Surrogate-model predictions

formula, method, remark, W_sep [J/m^2]
P63/mmc MoSe2(0001) on Fm-3m CaSe(100), ML-estimated r2SCAN+rVV10, -, 0.34
Al(111) on a K2SO4(100) substrate, ML-estimated r2SCAN+rVV10, this method failed a lab check: work of separation, 0.29
P-6m2 MoP(0001) on C2/m Gd3BiO3(100), ML-estimated r2SCAN+rVV10, this method failed a lab check: work of separation, 2.88
YPd3(110) on a Ti2Se(010) substrate, ML-estimated r2SCAN+rVV10, -, 3.07
Ag(110) on a Sc5Ge3(10-11) substrate, ML-estimated r2SCAN+rVV10, -, 2.24
ZnSiO3(100) on a SrMnO3(111) substrate, ML-estimated r2SCAN+rVV10, -, 1.61
cubic CdS(110) on a ZnCl2(010) substrate, ML-estimated r2SCAN+rVV10, -, 0.6
Mo3Ga(111) on a MgCl2(0001) substrate, ML-estimated r2SCAN+rVV10, this method failed a lab check: work of separation, 0.6
Y2C(0001) on a Pd4S(110) substrate, ML-estimated r2SCAN+rVV10, -, 3.66
I4/mmm WSi2(110) on P6/mmm TaB2(10-11), ML-estimated r2SCAN+rVV10, -, 3.14
Pm-3m SrMg(110) on P42/mnm RuO2(101), ML-estimated r2SCAN+rVV10, -, 3.34
Pnma NiGe(011) on Pm-3m FeNi3(100), ML-estimated r2SCAN+rVV10, -, 3.41